According to ML-r2SCAN+rVV10, dilithium 4,4'-biphenyldicarboxylate (C14H8Li2O4) has a formation energy of -0.41 eV/atom. According to ML-r2SCAN meta-GGA, Ba4Ir3O7 (P-4) has a formation energy of -1.95 eV/atom. At the ML-HSE06 hybrid DFT level, AcBiTh2O4 (P4/mmm) shows a formation energy of -3.20 eV/atom. According to ML-r2SCAN meta-GGA, MgCu5Al7 (Imm2) has a formation energy of -0.16 eV/atom. At the ML-HSE06 hybrid DFT level, TmPd3S3 (R-3) shows a formation energy of -0.98 eV/atom. According to ML-r2SCAN meta-GGA, La2AgIr3As4 (P-4m2) has a formation energy of -0.81 eV/atom. At the ML-r2SCAN meta-GGA level, Na2K5O2Br3 (I4/mmm) shows a formation energy of -1.61 eV/atom. At the ML-r2SCANh level, Be16Hg7FeGe8S32 (Cm) shows a formation energy of -0.73 eV/atom. According to ML-r2SCAN meta-GGA, FeNbHgB3 (P-3m1) has a formation energy of -0.35 eV/atom. At the ML-r2SCAN+rVV10 level, Mg2BeSe3 (I-4m2) shows a formation energy of -1.23 eV/atom. At the ML-r2SCAN meta-GGA level, AlNbO4 (Pnc2) shows a formation energy of -3.06 eV/atom. According to ML-r2SCAN+rVV10, BiMnSbSeS3 (Cmc2_1) has a formation energy of -0.56 eV/atom.